Machine-learning estimates, not calculations

When tetragonal MnF2(101) deposited on rhombohedral CaPtF6(01-12) is calculated with ML-estimated r²SCAN+rVV10, the work of separation is 0.8 J/m².
We ran ML-estimated r²SCAN+rVV10 on cubic ZrMo2(111) deposited on cubic Mg2Ge(111) (remark: this method failed a lab check: work of separation) and found that its work of separation is 2.55 J/m².
We ran ML-estimated r²SCAN+rVV10 on tetragonal Mo2B(001) deposited on cubic Ir(110) and found that its work of separation is 6.07 J/m².
We ran ML-estimated r²SCAN+rVV10 on Pnma Ni2Si(101) on Pm-3m YbHg(100) and found that its work of separation is 2.97 J/m².
We ran ML-estimated r²SCAN+rVV10 on orthorhombic CaTi2O4(021) deposited on trigonal TiSe2(0001) and found that its work of separation is 1.93 J/m².
When tetragonal TiGa3(101) deposited on tetragonal W2B(211) is calculated with ML-estimated r²SCAN+rVV10, the work of separation is 4.03 J/m².
When hexagonal Nb3Te4(10-10) deposited on tetragonal Cu2ZnGeS4(001) is calculated with ML-estimated r²SCAN+rVV10 (remark: this method failed a lab check: work of separation), the work of separation is 0.92 J/m².
We ran ML-estimated r²SCAN+rVV10 on cubic LuS(100) deposited on orthorhombic Cu2SnTe3(101) and found that its work of separation is 0.93 J/m².